Estimates, from a fitted model

Each compound, then its ML-estimated thermal conductivity [W/(m K)]
Zr$_{1.12}$Ir$_{0.98}$Sb$_{0.81}$As$_{0.09}$: 6.5
Gd$_{2.98}$Pb$_{0.02}$Fe$_5$O$_{12}$ (Ia-3d): 4.8
Ge$_{0.98}$Si$_{0.02}$O$_2$: 22
AgIn$_3$N$_2$Te$_2$: 2.4
HfGeS$_3$: 1.9
Mg0.03Cd0.97Te: 3.2
ClF$_5$: 1.1
La$_2$SnO$_2$Se$_3$: 1.7
Ge$_2$Bi$_2$H$_4$O$_9$ (Cc): 1.6
Pd$_7$S$_4$: 4.2
KRe3S4Br2: 1.7
Zr$_5$Pd$_{2.97}$Pt$_{0.03}$C$_{0.3}$: 2.8
Ca$_2$Ni$_{12}$P$_7$: 7.9
TbTl9S6: 0.52
Li0.92Ag0.08InSe2: 2.7
ZrCu$_2$As$_2$: 6.6